Surrogate-model predictions

Task: estimate the estimated r2SCAN+rVV10 result for trigonal CaMg2As2(10-11) covered by face-centered cubic Pd(100) (remark: this method failed a lab check: work of separation).
Answer: work of interfacial separation 2.03 J/m^2

Q: What does estimated r2SCAN+rVV10 give for tetragonal Ca4Sb2O(001) covered by cubic Ge(100)?
A: The work of interfacial separation is 0.88 J/m^2.

Q: What does estimated r2SCAN+rVV10 give for Fd-3m HfMo2(111) on P63/mmc Ti3AlC2(0001)?
A: The work of interfacial separation is 5.34 J/m^2.

Task: estimate the estimated r2SCAN+rVV10 result for I4/mcm Ta2B(001) on P63/m PrBr3(10-11) (remark: this method failed a lab check: work of separation).
Answer: work of interfacial separation 1.13 J/m^2

Q: What does estimated r2SCAN+rVV10 give for Pnna GeAsSe(001) on P4/mmm K2PtCl4(001)?
A: The work of interfacial separation is 0.15 J/m^2.

Q: What does estimated r2SCAN+rVV10 give for hexagonal Ru(10-10) covered by tetragonal WB(001)?
A: The work of interfacial separation is 5.16 J/m^2.

Q: What does estimated r2SCAN+rVV10 give for trigonal GeO2(01-11) covered by orthorhombic Fe3Al2Si4(010) (remark: this method failed a lab check: work of separation)?
A: The work of interfacial separation is 2.7 J/m^2.

Task: estimate the estimated r2SCAN+rVV10 result for trigonal SiO2(10-10) covered by orthorhombic GdScO3(110).
Answer: work of interfacial separation 2.48 J/m^2